Predictions of a model fitted to DFT (not simulated directly):

Task: estimate the ML-r²SCAN result for the (100) surface of Rb2Ba22Si8O39 (P2/m).
Answer: surface energy 0.7 J/m²